Predictions of a model fitted to DFT

formula & functional & remark & barrier height Φ_Bn [eV] \\
\hline
Fm-3m Ag(110) on Im-3 CoSb3(110) & ML-r²SCAN+rVV10 with HSE06 band edges & this method failed a lab check & 0.69 \\
P63/mmc Re(10-10) on R-3m SrNiF6(11-20) & ML-r²SCAN+rVV10 with HSE06 band edges & this method failed a lab check & 0.47 \\
tetragonal NbAs(103) on a tetragonal SnF4(001) substrate & ML-r²SCAN+rVV10 with HSE06 band edges & this method failed a lab check & 0.10 \\
Pnma Ni2Si(001) on R-3m MgCN2(01-12) & ML-r²SCAN+rVV10 with HSE06 band edges & this method failed a lab check & 2.41 \\
cubic MgAg(100) on a cubic AgI(110) substrate, fit 2 & ML-r²SCAN+rVV10 with HSE06 band edges & this method failed a lab check & 0.80 \\
hexagonal AuSn(10-11) on a monoclinic AlNbO4(001) substrate & ML-r²SCAN+rVV10 with HSE06 band edges & this method failed a lab check & 0.81 \\
tetragonal TiAl(101) on a tetragonal WO3(001) substrate, fit 2 & ML-r²SCAN+rVV10 with HSE06 band edges & this method failed a lab check & -0.97 \\
P4/mmm TiAlN2(001) [rock salt (100)] on P-3m1 Ge2Sb2Te5(0001) & ML-r²SCAN+rVV10 with HSE06 band edges & this method failed a lab check & -0.21 \\
cubic NbIr3(111) on a hexagonal AlN(10-10) substrate & ML-r²SCAN+rVV10 with HSE06 band edges & this method failed a lab check & 3.15 \\
Pm-3m SrHg(110) on 4H SiC(10-10) & ML-r²SCAN+rVV10 with HSE06 band edges & this method failed a lab check & 1.96 \\
orthorhombic FeAl6(100) on an orthorhombic BiVO4(010) substrate & ML-r²SCAN+rVV10 with HSE06 band edges & this method failed a lab check & 0.32 \\
orthorhombic Cu2GeTe3(010) on a monoclinic ZrS3(001) substrate & ML-r²SCAN+rVV10 with HSE06 band edges & this method failed a lab check & 0.29 \\
trigonal Sc2C(0001) on a rhombohedral GeSb2Te4(0001) substrate & ML-r²SCAN+rVV10 with HSE06 band edges & this method failed a lab check & -0.22 \\
tetragonal IrO2(101) on an orthorhombic SiS2(010) substrate & ML-r²SCAN+rVV10 with HSE06 band edges & this method failed a lab check & 2.11 \\
hexagonal Zn(10-10) on an orthorhombic SrCaSi(001) substrate & ML-r²SCAN+rVV10 with HSE06 band edges & this method failed a lab check & 0.49 \\
tetragonal ZrSiSe(001) on a HfO2(010) [Pbca] substrate & ML-r²SCAN+rVV10 with HSE06 band edges & this method failed a lab check & 2.07 \\